Estimated by a model fitted to DFT

Within surrogate r2SCAN+rVV10, NiAl(110) on B-ended MoB2(0001) (rhombohedral MoB2 structure) (remark: this method has passed no lab check, and failed one on pairs that react) is found to have an ideal work of separation of 3.29 J/m2.
Within surrogate r2SCAN+rVV10, the Pb(001)/HfO$_{2}$(100) (polar orthorhombic hafnia structure) interface (remark: this method failed a lab check: a work of adhesion's change between two substrates) is found to have an ideal work of separation of 0.45 J/m2.
Within surrogate r2SCAN+rVV10, PdCoO$_{2}$(01$\bar{1}$2) (R$\bar{3}$m) grown on Zr(0001) (P6$_{3}$/mmc) is found to have an ideal work of separation of 4.37 J/m2.
BiTi$_{8}$O$_{7}$(010) (Cmmm) grown on NbN(10$\bar{1}$1) (P$\bar{6}$m2) was studied in surrogate r2SCAN+rVV10, where its ideal work of separation equals 2.96 J/m2.